Surrogate-model predictions.

Within ML-r²SCAN+rVV10, Ca₁₈Ga₃Bi₄Sb₁₄ in Pm is found to have a plasma frequency of 1.55 eV.
Within ML-DFT-r2SCAN, Hf₄Mg₃Al₆Cu₂Rh₃ in P3̄m1 is found to have a plasma frequency of 3.03 eV.